Learned estimates of DFT results for possibly hypothetical materials (not first-principles results):

When amorphous yttrium silicon oxynitride (Si/(Y+Si) = 0.47, N/(N+O) = 0.3) is calculated with ML-r2SCAN+rVV10 (remark: a learned potential made the glass), the density is 4.18 g/cm³.
We ran ML-r2SCAN+rVV10 on amorphous Al52Si25Sc23 oxynitride with 32% N (remark: a learned potential made the glass) and found that its density is 3.18 g/cm³.
When amorphous Lu41Si35Se24 is calculated with ML-r2SCAN+rVV10 (remark: a learned potential made the glass), the density is 7.84 g/cm³.
We ran ML-r²SCAN on amorphous Fe0.82Nb0.11Hf0.07 (remark: a learned potential made the glass) and found that its density is 8.58 g/cm³.
We ran ML-r2SCAN+rVV10 on amorphous Pb0.52Hf0.24Zn0.24O1.24 (remark: a learned potential made the glass) and found that its density is 8.22 g/cm³.
We ran ML-r2SCAN+rVV10 on amorphous hafnium zirconium oxynitride (Zr/(Hf+Zr) = 0.12, N/(N+O) = 0.06) (remark: a learned potential made the glass) and found that its density is 9.13 g/cm³.
We ran ML-r²SCAN on amorphous Fe66Nb18P16 (remark: a learned potential made the glass) and found that its density is 7.51 g/cm³.
When amorphous Mg0.17Se0.83 is calculated with ML-r2SCAN+rVV10 (remark: a learned potential made the glass), the density is 4.12 g/cm³.
When amorphous Fe0.64P0.2Te0.16 is calculated with ML-r²SCAN (remark: a learned potential made the glass), the density is 6.79 g/cm³.
We ran ML-r2SCAN+rVV10 on amorphous Hf0.8Ti0.13La0.07O1.96 (remark: a learned potential made the glass) and found that its density is 8.59 g/cm³.
When amorphous Si78Al22 oxynitride with 59% N is calculated with ML-r2SCAN+rVV10 (remark: a learned potential made the glass), the density is 2.90 g/cm³.
When amorphous La0.57Ti0.23Y0.2 is calculated with ML-r²SCAN (remark: a learned potential made the glass), the density is 5.67 g/cm³.